The numbers that follow are not calculations or measurements: all are machine-learned estimates of what the specified method would give. Some random noise has been added.

Here the total cluster binding energy for a vacancy whose nearest neighbours include one Be and three N in diamond-cubic germanium (Fd3̄m, no. 227) (remark: all defects neutral) is given by estimated HSE06 as about 6.1 eV.
In the case of Au on La's site next to Nb on La's site in rhombohedral LaAlO3 (R-3c), the pairing energy for neutral pair from neutral constituents (> 0 is attractive) from estimated HSE06 is 4.5 eV.
Using estimated HSE06, we find that the incremental binding energy (separate cluster and interstitial minus the combined complex, all neutral) for the H interstitial held at the dopant-decorated vacancy Sb2V in Ge is 2.00 eV.
In the estimated HSE06 description of a defect pair of cobalt at the gallium position and niobium at the gallium position in zinc-blende GaAs (F-43m), the association energy for neutral pair from neutral constituents (positive if bound) is 0.6 eV.
The table lists the estimated HSE06 trap binding energy (last interstitial only, all species neutral, positive if trapped) for the vacancy-dopant cluster Al4V in diamond cubic silicon (Fd-3m, no. 227) after capturing a single Zn interstitial as about 2.3 eV.
Checked the estimated HSE06 binding energy (drop in energy from two distant neutral defects to one neutral pair) for a single Si atom replacing Mo in the first coordination shell of the Mo adatom in single-layer molybdenum disulfide and got about 3.0 eV.
The relaxed work of separation (cost per unit area of detaching the film, with the impurity on the more favourable face) that estimated r²SCAN assigns to the tin(100)-on-rock salt-structured tantalum nitride (001) interface carrying 0.90 ML of C (remark: not checked against measurements) is about 0.37 J m⁻².
The short answer is that the estimated r²SCAN bulk-to-interface transfer energy (dopant energy at the best interface site minus that in the semiconductor) for an extra B atom between lattice sites at the silicon(111) face beneath a layer of ytterbium (remark: an idealized interface) is about -3.49 eV.
